# Values estimated by a neural network for possibly hypothetical materials (not calculations)

At the ML-DFT-r2SCAN level, the (101) surface of LiLaTiO4 [P4/nmm] shows an estimated surface gap of 2.9 eV. According to ML-DFT-r2SCAN, the ZrTe2O8 (1 1 0) surface [C2/m] has an estimated surface gap of 1.9 eV. According to ML-DFT-r2SCAN, the LiSc2TaN4 (0 2 1) surface [Fmm2] has an estimated surface gap of 0.9 eV. At the ML-r2SCAN+U level, the (011) surface of PrCoO3 [Cmcm] (remark: 4f levels left out) shows an estimated surface gap of 0.8 eV. At the ML-DFT-r2SCAN level, the Ba2HfSi2Se8 (1 0 0) surface [P4bm] shows an estimated surface gap of 1.8 eV. At the ML-DFT-r2SCAN level, the (21-30) surface of LiAlO2 [P63/mmc] shows an estimated surface gap of 4.8 eV. According to ML-DFT-r2SCAN, the SrTi2O5 (1 0 0) surface [Pbam] has an estimated surface gap of 2.8 eV. At the ML-r2SCAN+rVV10 level, the SrI2 (0 0 1) surface [Pnma] shows an estimated surface gap of 4.2 eV. At the ML-DFT-r2SCAN level, the SrZnAs3O2N5 (0 0 1) surface [P21/c] shows an estimated surface gap of 2.4 eV. According to ML-DFT-r2SCAN, the Mn6Cd2SnGe3S12 (1 0 0) surface [C2/m] has an estimated surface gap of 0.8 eV. According to ML-DFT-r2SCAN, the Rb3Tl2PuO6 (1 0 -1) surface [C2/m] has an estimated surface gap of 1.6 eV. At the ML-DFT-r2SCAN level, the Bi3ZnAlS7 (11-21) surface [P63] shows an estimated surface gap of 1.7 eV. At the ML-DFT-r2SCAN level, the ZrOF2 (1 0 1) surface [Pnna] shows an estimated surface gap of 4.9 eV. At the ML-r2SCAN+rVV10 level, the Mg3PdSe6S2O20 (1 0 0) surface [C2/c] shows an estimated surface gap of 1.7 eV. According to ML-DFT-r2SCAN, the Na2HfS3 (0 1 0) surface [Fddd] has an estimated surface gap of 2.2 eV. At the ML-DFT-r2SCAN level, the CuSi23O48 (1 1 -1) surface [P1] shows an estimated surface gap of 0.1 eV.